A fitted model's guesses for known or invented materials (not calculations):

| crystal | symmetry | system | method | remark | result |
|---|---|---|---|---|---|
| SrRuB2O6 | R-3 | - | ML-DFT-r2SCAN | - | estimated E_gap 0.5 eV |
| Ag28ZnCa9Sr3 | Pmn21 | - | ML-PBEsol + SOC | - | room-temperature resistivity 17 μΩ-cm |
| amorphous As16Ge26S58 | - | - | ML-r2SCAN+rVV10 | a learned potential made the glass | ΔEf -0.2 eV per atom |
| LiCl (001) covered by Re (0001) | - | - | ML-r2SCAN+rVV10 with HSE06 band edges | - | barrier height ΦBn 3.9 eV |
| P0.65Y0.21La0.14O2.15 glass | - | - | ML-r2SCAN with HSE06's shift | a learned potential made the glass; this method failed a lab check | estimated Tauc optical gap 6.9 eV |
| Gd4Si2S7Se3 | I41/amd | - | ML-DFT-r2SCAN | - | hole effective mass 2.2 m₀ |
| Ce2LaLiN4 | Cmcm | - | ML-DFT-r2SCAN | - | estimated E_gap 1.2 eV |
| Al0.375Ga0.625Sb/In0.125Ga0.875As0.25P0.75 on AlAs0.75Sb0.25(001) | - | - | ML-HSE06 + SOC | this method failed a lab check | conduction band offset (In0.125Ga0.875As0.25P0.75 relative to Al0.375Ga0.625Sb) -0.2 eV |
| Si3Ge2PbSe9 | Cmme | for T = 300 K | ML-r2SCAN+rVV10 | - | isotopically pure lattice thermal conductivity 0.8 W/(m·K) |
| AlBa2GeP | P21/m | - | ML-r2SCAN+rVV10 | - | effective mass of electrons 0.5 m₀ |
| Ba2CdSb2 | Ibam | Li on Cd's site | ML-DD-RSH-CAM | further charges may be stable | ε(0/1-) − Ev 0.0 eV |
| In3Ir on amorphous HfO2 | - | - | ML-DFT-r2SCAN | a learned potential made the glass; this method failed a lab check | effective work function (EWF) 3.9 eV |
| ZrK2S3(010) slab | P-1 | - | ML-DFT-r2SCAN | - | surface formation energy 0.3 J m⁻² |
| ZrH2 (zirconium(II) hydride) | I4/mmm | (100) surface plane | ML-DFT-r2SCAN | - | surface formation energy 1.7 J m⁻² |
| Fm-3m NaF (100) covered by R-3m Sb2Te3 (0001) | - | - | ML-r2SCAN+rVV10 with HSE06 band edges | - | valence band offset (Sb2Te3 relative to NaF) 3.8 eV |
| SnGaY4(100) slab | C2/c | - | ML-DFT-r2SCAN | - | r2SCAN-calculated adsorption energy E_ads for H2O -1.1 eV |
| SrSnO3/BaHf0.25Ti0.75O3 on YGa0.25Lu0.75O3(001) | - | - | an ML model of a dielectric-dependent hybrid + SOC | this method failed a lab check | valence band offset (SrSnO3 relative to BaHf0.25Ti0.75O3) -0.7 eV |
| Ag3HS2 | R-3m | - | ML-DFT-r2SCAN | - | total (electronic + ionic) dielectric constant 9 |
| In0.375Ga0.625As0.25P0.75/InxAl1−xP (x = 0.25) heterojunction, pseudomorphic on Ge(110) | - | - | ML-HSE06 + SOC | this method failed a lab check | valence band offset (In0.375Ga0.625As0.25P0.75 relative to In0.25Al0.75P) 0.5 eV |
| Zn2AuCa4 | P4/mmm | - | ML-DFT-r2SCAN | - | ΔHf -0.4 eV per atom |
| GaN (11−20) covered by Sc (0001) | - | - | ML-r2SCAN+rVV10 | this method failed a lab check | ideal work of separation (W_sep) 3.5 J m⁻² |
| BiIn2Sr4 | I41/amd | neutral In monovacancy, In-rich regime | ML-DFT-r2SCAN | - | E_form 1.5 eV |
| SnCdCaAs2ICl(010) slab | P-1 | - | ML-r2SCAN+rVV10 | - | IP 5.5 eV |
| Cd3TeS2 | Cc | - | ML-DFT-r2SCAN | without LO-TO splitting | highest optical phonon frequency at Γ 276 cm-1 |